A fitted model's guesses for known or invented materials (not calculations)

According to ML-r2SCAN+rVV10, Ru(0001) on Ta-ended Ta2N(0001) (ε-Fe2N structure) (remark: this method failed a lab check) has a contact angle of 20 degrees.

At the ML-r2SCAN+rVV10 level, AlPO4(10−12) covered by La(111) (remark: this method failed a lab check) shows a contact angle of 65 degrees.

At the ML-r2SCAN+rVV10 level, Y2SiO5(−111) covered by Co(0001) (remark: this method failed a lab check) shows a contact angle of 122 degrees.

At the ML-r2SCAN+rVV10 level, NaF(110) covered by La(111) (remark: this method failed a lab check) shows a contact angle of 95 degrees.